{"compound": "monoclinic Sc2Zr3Rh2", "space_group": "C2/m", "method": "ML-r2SCAN", "average interband contribution to Im(ε) in the 800–2500 nm range": 43.6}
{"compound": "monoclinic Y2Mo2Ge2C", "space_group": "C2/m", "method": "ML-r2SCAN", "average interband contribution to Im(ε) in the 800–2500 nm range": 26.3}
{"compound": "Mg6Zn6In", "space_group": "Immm", "method": "ML-r2SCAN", "average interband contribution to Im(ε) in the 800–2500 nm range": 88.3}
{"compound": "tetragonal Sr5Ga2Ge", "space_group": "I4/mcm", "method": "ML-r2SCAN", "average interband contribution to Im(ε) in the 800–2500 nm range": 16.3}
{"compound": "monoclinic TiV5C3", "space_group": "C2/m", "method": "ML-r2SCAN", "average interband contribution to Im(ε) in the 800–2500 nm range": 35.4}
{"compound": "hexagonal La3Rh9In3Si2", "space_group": "P-62m", "method": "ML-r2SCAN", "average interband contribution to Im(ε) in the 800–2500 nm range": 36.4}
{"compound": "hexagonal Sn2FeGa3", "space_group": "P63/mmc", "method": "ML-r2SCAN", "average interband contribution to Im(ε) in the 800–2500 nm range": 71.6}
{"compound": "rhombohedral La3ScCd8", "space_group": "R3m", "method": "ML-r2SCAN", "average interband contribution to Im(ε) in the 800–2500 nm range": 47.7}
{"compound": "orthorhombic TiCrB2", "space_group": "Amm2", "method": "ML-r2SCAN", "average interband contribution to Im(ε) in the 800–2500 nm range": 44.5}
{"compound": "tetragonal Y2Zn7Al", "space_group": "P-4m2", "method": "ML-r2SCAN", "average interband contribution to Im(ε) in the 800–2500 nm range": 27.8}
{"compound": "tetragonal Ba2Ag3Ge5", "space_group": "P-4m2", "method": "ML-r2SCAN", "average interband contribution to Im(ε) in the 800–2500 nm range": 35.1}
{"compound": "MgNb2Pd", "space_group": "P4/mmm", "method": "ML-r2SCAN", "average interband contribution to Im(ε) in the 800–2500 nm range": 44.4}
{"compound": "Cu5Si2Se7", "space_group": "Cc", "method": "ML-r2SCAN", "average interband contribution to Im(ε) in the 800–2500 nm range": 4.6}
{"compound": "tetragonal CaIrSn3", "space_group": "I4mm", "method": "ML-r2SCAN", "average interband contribution to Im(ε) in the 800–2500 nm range": 36.6}
{"compound": "tetragonal Sr9La3Hf3Zn6Ir8", "space_group": "P4mm", "method": "ML-r2SCAN", "average interband contribution to Im(ε) in the 800–2500 nm range": 28.5}
{"compound": "orthorhombic BaIrPdCu", "space_group": "Pmmm", "method": "ML-r2SCAN", "average interband contribution to Im(ε) in the 800–2500 nm range": 20.1}
{"compound": "tetragonal LaSc2Ni", "space_group": "P4mm", "method": "ML-r2SCAN", "average interband contribution to Im(ε) in the 800–2500 nm range": 42.8}
{"compound": "orthorhombic Ta3PtSi", "space_group": "Cmmm", "method": "ML-r2SCAN", "average interband contribution to Im(ε) in the 800–2500 nm range": 43.4}
{"compound": "Ba9Zn3Ni10Sn6Ir2", "space_group": "P-42m", "method": "ML-r2SCAN", "average interband contribution to Im(ε) in the 800–2500 nm range": 25.6}
{"compound": "Cu5Sn", "space_group": "C2/m", "method": "ML-r2SCAN", "average interband contribution to Im(ε) in the 800–2500 nm range": 21.4}
{"compound": "La3AgZn3", "space_group": "P21/m", "method": "ML-r2SCAN", "average interband contribution to Im(ε) in the 800–2500 nm range": 51.6}
{"compound": "rhombohedral FeScCS", "space_group": "R3m", "method": "ML-r2SCAN", "average interband contribution to Im(ε) in the 800–2500 nm range": 15.9}
{"compound": "La4Pt2Pd5", "space_group": "P2/m", "method": "ML-r2SCAN", "average interband contribution to Im(ε) in the 800–2500 nm range": 25.8}
{"compound": "orthorhombic K2PdCl5", "space_group": "Cmcm", "method": "ML-r2SCAN+rVV10", "average interband contribution to Im(ε) in the 800–2500 nm range": 0.1}